rhombohedral Ni3Se2(10-11)/rhombohedral AgInO2(01-12) by ML-r²SCAN+rVV10 with HSE06 band edges (remark: this method failed a lab check) -> n-type barrier height 0.06 eV